About these data: all values are estimated by a machine-learned model of the named method and are neither calculated nor measured. Some random noise has been added.

If you need the E_bind (positive if bound) for neutral pair from neutral constituents for the (C_O + Cu_i) complex in bromellite (BeO), ML-predicted DFT-HSE06 gives 6.32 eV.
In the ML-predicted DFT-HSE06 description of interstitial N next to interstitial N in theta-Al2O3 (C2/m), the binding energy (positive if they attract) (between neutral defects) is 3.9 eV.
Turning to the $\mathrm{Bi_{C}}$–$\mathrm{Mo_{i}}$ center in 4H-SiC (P6$_{3}$mc), the ML-predicted DFT-HSE06 binding energy (positive if they attract) (between neutral defects) amounts to 0.50 eV.
Question: For Si on O's site next to interstitial S in monoclinic ZrO2 (P21/c), what is the binding energy (positive if they attract) (between neutral defects) in ML-predicted DFT-HSE06? Answer: about 2.9 eV.
The binding energy (positive if they attract) (between neutral defects) obtained with ML-predicted DFT-HSE06 for a C interstitial defect next to a Si substitutional on O in wurtzite ZnO is 2.21 eV.
Applied to the complex formed by a hafnium-site vacancy and zirconium-site indium in HfO4Zr (Pc, ordered mixed crystal), ML-predicted DFT-HSE06 gives the binding energy (positive if they attract) (between neutral defects) as 0.22 eV.
